Bi(0001)/LaGaO3(010) interface; ML-r2SCAN+rVV10 with HSE06 band edges; Schottky barrier height for electrons 2.45 eV
Rb3Sc6Bi9Pd17 (Cmcm, no. 63); ML-r2SCAN; resistivity ρ at 300 K 59 micro-ohm cm
DyNbO4 (P2/c), Dy migration by the vacancy mechanism, charge: 3, path: the easiest; ML-r2SCAN on a learned potential's paths; migration energy ΔE_m 2.74 eV
RhPdSn (P63/mmc); ML-r2SCAN; formation energy from the elements -0.43 eV per atom